{"compound": "ScY₃Ca₈Li₄Si₈", "space_group": "P-4m2, tetragonal", "method": "ML-r2SCAN+rVV10", "predicted VBM–CBM gap [eV]": 0.23}